{"compound": "tetragonal La5Ag4Ga", "space_group": "P4/mmm", "method": "ML-r2SCAN", "ħω_p [eV]": 3.68}
{"compound": "tetragonal ordered Mg0.5Zn1.5AlGa2", "space_group": "P4/mbm", "method": "ML-r2SCAN", "ħω_p [eV]": 7.70}
{"compound": "tetragonal Pd5GaSb", "space_group": "P4/mmm", "method": "ML-r2SCAN", "ħω_p [eV]": 3.59}
{"compound": "tetragonal Ta2CuAl", "space_group": "P4/mmm", "method": "ML-r2SCAN", "ħω_p [eV]": 5.53}